Estimates, from a fitted model

# ML-estimated band gap [eV]; ML-estimated fusion temperature [K]
Tl3Ge2Sb3Se5S3 is 1.38, 755
InIr0.01P0.99 is 1.35, 1298
CsSb(MoS4)2 is 1.77, 934
GeW2O6 is 1.03, 1700
K2Ho2Ti3O10 is 3.37, 1852
TiLiAsO5 is 3.49, 1268
Mg0.54Mn0.46GeN2 is 2.83, 1665
TlErEuS3 (Pnma) is 1.79, 1563
Cd0.8In2.1Ag0.006Cs0.094Te4 is 1.22, 1041
AgGa5Te8 is 1.05, 1077
Lu1.25Sc0.75S3 is 2.31, 1807
K2Zn0.95Hg0.05Te2 is 2.79, 1003
Cs4NaI3O10 is 4.30, 843
K2PdN2 is 1.14, 898
LaF2.55Cl0.45 is 8.00, 1568
Ge0.4Sn0.6Sb6Te10 is 0.35, 798
CsTbSe4 is 1.69, 1240
Pr0.08Nd0.92BMoO6 is 3.66, 1578
Na0.09In5Cu0.91S8 is 1.43, 1295
Be0.2Zn0.8O (P63mc) is 3.90, 2037
Re2W4Te8 is 0.11, 1432
Hg3Na2S4 is 2.28, 921
Zn3AsP is 0.98, 1302
Sr2Sb2S7 is 2.05, 985
Ba0.75Pb0.25Te3 is 0.53, 1041
Ca5BaSb4 is 1.41, 1655
BaCeTiO5 is 3.12, 1903
I0.98Cl0.02O3 (P-1) is 3.12, 524
Sr2Zn3Sb2O2 is 0.97, 1412
Cu2GeO2 is 1.93, 1121
Y0.97Tm0.03H3 is 2.61, 1363
GaSn4Se5.6S2.4 is 1.37, 903